Q: What does ML-r2SCAN+rVV10 give for Si9H17NNb3 (P2_1)?
A: The mdh* is 5.6 m_0.

Task: estimate the ML-r2SCAN+rVV10 result for MgHgBi2Se5 (C2/m).
Answer: mdh* 1.10 m_0

Task: estimate the ML-r²SCAN result for Pb6BP5O20 (P-4).
Answer: mdh* 8.4 m_0

Task: estimate the ML-r2SCAN+rVV10 result for Tl2Ge2Se5 (Imma).
Answer: mdh* 2.14 m_0

Q: What does ML-r2SCAN+rVV10 give for thallium sodium yttrium sulfide (Tl3NaY2S6) (C2/m)?
A: The mdh* is 0.64 m_0.

Task: estimate the ML-r²SCAN result for tin chromium oxide (SnCrO4) (P2_13).
Answer: mdh* 9.0 m_0

Q: What does ML-r2SCAN+rVV10 give for C32H22Br2Co2O4Pd (P-1)?
A: The mdh* is 13.2 m_0.

Q: What does ML-r²SCAN give for thorium iridium antimonide (ThIrSb) (F-43m)?
A: The mdh* is 1.99 m_0.

Task: estimate the ML-r²SCAN result for HfAg2As2S6 (C2/m).
Answer: mdh* 1.20 m_0

Q: What does ML-r2SCAN+U give for barium calcium cobalt oxide (Ba2CaCo2O6) (R-3m)?
A: The mdh* is 6.6 m_0.

Q: What does ML-r2SCAN+rVV10 give for CsRb2At3 (P-3m1)?
A: The mdh* is 3.82 m_0.

Task: estimate the ML-r²SCAN result for SrSc2S4 (Pnma).
Answer: mdh* 1.06 m_0

Task: estimate the ML-r2SCAN+rVV10 result for K13Rb3NaNpCl21 (P-31c).
Answer: mdh* 14.4 m_0

Q: What does ML-r2SCAN+rVV10 give for C14H18O2 (P-1)?
A: The mdh* is 7.9 m_0.

Q: What does ML-r2SCAN+U give for Ta2CdFeGeF18 (Fm-3m)?
A: The mdh* is 19.7 m_0.

Q: What does ML-r²SCAN give for calcium zinc tantalum nitride (CaZn3Ta2N6) (C2/m)?
A: The mdh* is 0.95 m_0.

Task: estimate the ML-r2SCAN+rVV10 result for cesium magnesium scandium sulfide (CsMgScS3) (Cmcm).
Answer: mdh* 2.20 m_0

Q: What does ML-r²SCAN give for Gd2H4S (R-3m)?
A: The mdh* is 0.45 m_0.

Q: What does ML-r2SCAN+rVV10 give for WSb2O8 (Cmcm)?
A: The mdh* is 4.4 m_0.

Task: estimate the ML-r²SCAN result for potassium bismuth oxide (KBiO4) (P2_1/c).
Answer: mdh* 11.7 m_0

Q: What does ML-r2SCAN+rVV10 give for rubidium potassium gold arsenide (Rb3K2AuAs2) (Pmna)?
A: The mdh* is 4.9 m_0.

Q: What does ML-r2SCAN+rVV10 give for Al2BeHfP2Se11 (P1)?
A: The mdh* is 2.48 m_0.

Q: What does ML-r2SCAN+rVV10 give for cesium strontium protactinium sulfide (Cs2SrPa2S7) (I4/mmm)?
A: The mdh* is 3.01 m_0.

Task: estimate the ML-r2SCAN+U result for TeRuO4 (I41md).
Answer: mdh* 3.65 m_0